Estimates, from a fitted model

compound | ML-estimated band gap [eV]
LiAg₃FeSe₄ = 0.98
Ga1.65Cu1.8S1.2 = 1.53
BaCuS0.8P0.2F = 2.77
Pb₂SeF₂ (R-3m) = 2.00
La₃Al₀.₇In₀.₃TiS₇ = 1.12
MgEr₂S₀.₈Se₃.₂ = 2.61
Zn₂SiSnAs₄ = 1.29
NaLi2P = 2.12
ErYbO₃ (Pnma) = 4.36
Ba(AuTe)₂ = 1.30
CsAsC2O7 = 5.10
Eu₀.₈₆Sr₀.₁₄MnO₃ = 1.33
Sr₆Se₅O = 3.57
Cs₂SnBr₀.₉H₅.₁ (Fm-3m) = 3.78
Al₁.₃Sb₀.₇Te₀.₃ = 1.44
Pb0.55Sn0.45S = 1.10
BiYS₂O = 1.02
Tl₁.₈₈K₀.₁₂Au₄S₃ = 1.72
Cu2Sn0.4Si0.6S3 = 1.66
Na₀.₁Ag₀.₉BiSeO (P4/nmm) = 1.00
SrCu₁.₉₂Ni₀.₀₈O₂ = 3.05
SnHgS₂ = 1.52
Te₄AgGeGa = 0.85
MnSbSe = 0.99
Sr₄Si₆Pb₆Cl₂O₂₁ = 4.03
Fe₀.₉₇AsPt₀.₀₃S = 0.14
KPrEuH₂O₂ = 1.40
Mo0.93W0.07S2 (P63/mmc) = 1.88
Bi₃Ge₂NO₁₁ = 3.33
Cd0.91Ga0.09O = 2.69
Cd₅CuO₆ = 2.10
BiOBr₀.₅₇I₀.₄₃ = 1.87